Rough figures, taken from calculations and perturbed at random

According to approximate HSE06, H_i-Si_Ga in β-Ga2O3 has a binding energy (positive if they attract) (between neutral defects) of 0.09 eV.

According to approximate HSE06, B on Mg's site next to Na on Mg's site in MgO (Fm-3m) has a binding energy (positive if they attract) (B_Mg(0) + Na_Mg(-1) → B_Mg–Na_Mg(-1)) of -0.17 eV.

At the approximate HSE06 level, Ga on Al's site next to a vacancy of Al in wurtzite AlN (P63mc) (remark: Ga_Al–v_Al can rearrange into a lower defect; v_Al can rearrange into a lower defect) shows a binding energy (positive if they attract) (Ga_Al(0) + v_Al(-1) → Ga_Al–v_Al(-1)) of 0 eV.

At the approximate HSE06 level, Va_O-Va_O in bixbyite Y2O3 shows a binding energy (positive if they attract) (v_O(+2) + v_O(+2) → v_O–v_O(+4)) of -1.61 eV.

According to approximate HSE06, Mg_Al-Ca_La in rhombohedral LaAlO3 (R-3c) has a binding energy (positive if they attract) (Ca_La(-1) + Mg_Al(-1) → Ca_La–Mg_Al(-2)) of 0.19 eV.

According to approximate HSE06, W_Mo-C_S in molybdenite (MoS2) (P63/mmc) has a binding energy (positive if they attract) (C_S(0) + W_Mo(0) → C_S–W_Mo(0)) of -0.1 eV.

According to approximate HSE06, Va_O-P_Si in zircon-type HfSiO4 has a binding energy (positive if they attract) (P_Si(+1) + v_O(0) → P_Si–v_O(+1)) of 1.61 eV.

According to approximate HSE06, Bi on Si's site next to Zn on Si's site in diamond cubic Si (Fd-3m) has a binding energy (positive if they attract) (Bi_Si(+1) + Zn_Si(-1) → Bi_Si–Zn_Si(0)) of 0.85 eV.

At the approximate HSE06 level, La_Hf-F_O in HfZrO4 (Pc) (ordered alloy structure) shows a binding energy (positive if they attract) (between neutral defects) of 4.98 eV.

At the approximate HSE06 level, Va_Si-O_N in β-Si3N4 (remark: the host may rearrange around O_N–v_Si(-1); O_N–v_Si can rearrange into a lower defect; v_Si can rearrange into a lower defect) shows a binding energy (positive if they attract) (O_N(+1) + v_Si(-2) → O_N–v_Si(-1)) of 3.3 eV.

According to approximate HSE06, La on Zr's site next to Ta on Zr's site in monoclinic ZrO2 (P21/c) has a binding energy (positive if they attract) (between neutral defects) of 3.96 eV.

At the approximate HSE06 level, Va_Ti-La_Sr in antiferrodistortive SrTiO3 (remark: sensitive to the host's soft mode; the perfect host can distort, which the reference lacks; La_Sr–v_Ti can rearrange into a lower defect; v_Ti can rearrange into a lower defect) shows a binding energy (positive if they attract) (La_Sr(+1) + v_Ti(-4) → La_Sr–v_Ti(-3)) of 0.36 eV.

At the approximate HSE06 level, Va_Ga-Zn_Ga in GaP (remark: Zn_Ga–v_Ga(0) can rearrange into a lower defect; the host may rearrange around Zn_Ga–v_Ga(0); Zn_Ga–v_Ga can rearrange into a lower defect; v_Ga can rearrange into a lower defect) shows a binding energy (positive if they attract) (Zn_Ga(-1) + v_Ga(0) + h⁺ → Zn_Ga–v_Ga(0)) of 0.62 eV.

At the approximate HSE06 level, Va_Ge-As_Ge in Ge shows a binding energy (positive if they attract) (Fermi level at the valence band's top) of 0.52 eV.

According to approximate HSE06, P_C-N_C in 4H-SiC has a binding energy (positive if they attract) (between neutral defects) of 0.62 eV.

According to approximate HSE06, Si_Hf-Sc_Hf in m-HfO2 (remark: the host may rearrange around Sc_Hf–Si_Hf(+1)) has a binding energy (positive if they attract) (Sc_Hf(0) + Si_Hf(+1) → Sc_Hf–Si_Hf(+1)) of 0.32 eV.